formula & space group & case & method & γ_surf [J m-2] \\
\hline
InPd4B6P2 & No. 187 & (0001) facet & ML-DFT (r2SCAN) & 0.82 \\
TiNb4 & No. 87 & (101) facet & ML-DFT (r2SCAN) & 2.33 \\
Zr6PtAl2 & No. 189 & (21-30) facet & ML-DFT (r2SCAN) & 1.89 \\
Hg2CdTeS2 & No. 36 & (110) facet & ML-r²SCAN+rVV10 & 0.31 \\
Si24PoSe47 & No. 1 & (100) facet & ML-r²SCAN+rVV10 & 0.15 \\
VOF3 & No. 62 & (010) facet & ML-r²SCAN+rVV10 & 0.16 \\
HfV2Ru5B2 & No. 127 & (102) facet & ML-DFT (r2SCAN) & 3.03 \\
Ti15SiO32 & No. 1 & (010) facet & ML-DFT (r2SCAN) & 1.05 \\
RbGaSe2 & No. 119 & (112) facet & ML-r²SCAN+rVV10 & 0.37 \\
VSe5 & Cmcm & (010) surface & ML-r²SCAN+rVV10 & 0.17 \\
Y6InGa2 & No. 71 & (011) facet & ML-DFT (r2SCAN) & 1.15 \\
V2FeGe & No. 131 & (001) facet & ML-DFT (r2SCAN) & 2.25 \\
Mg3Pt4Ga & No. 139 & (112) facet & ML-DFT-PBEsol & 1.61 \\
PrZnB & No. 164 & (01-13) facet & ML-DFT (r2SCAN) & 1.05 \\
Cs6La2Sc4S9 & No. 34 & (010) facet & ML-r²SCAN+rVV10 & 0.21 \\
Sr2MgCu16 & No. 160 & (10-11) facet & ML-DFT (r2SCAN) & 1.18 \\
CaBa4Ni & No. 216 & (110) facet & ML-DFT (r2SCAN) & 0.35 \\
SrCoSi & P4/nmm & (001) surface & ML-DFT (r2SCAN) & 0.34 \\
MgPdSb & No. 216 & (211) facet & ML-DFT (r2SCAN) & 1.01 \\
MnP2 & No. 36 & (100) facet & ML-DFT (r2SCAN) & 1.38 \\
Dy2WTe & No. 129 & (001) facet & ML-r²SCAN+rVV10 & 0.36 \\
Na4CdO3 & No. 119 & (114) facet & ML-DFT (r2SCAN) & 0.57 \\
LiCa2Al & Fm-3m & (111) surface & ML-DFT (r2SCAN) & 0.66 \\
AsPS3 & No. 62 & (101) facet & ML-DFT (r2SCAN) & 0.09 \\